Compound; Method; Remark; Electron barrier [eV]
CaAu5/GaN(10-10) stack; ML-r2SCAN with HSE06 band edges; this method failed a lab check; 0.95